Estimates from a network trained on simulations for materials that may not exist (not simulated directly).

Crystal; Symmetry; Method; Bulk modulus [GPa]
CuIn2GeN4; Pmn21; ML-r2SCAN+rVV10; 161
ThZr3Ti2O12 (thorium zirconium titanium oxide); Pnma; ML-r2SCAN; 190
Ti2Al15Si5Mo8; P1; ML-PBEsol; 160
ThNi2ZnAl intermetallic; P4/nmm; ML-r2SCAN; 120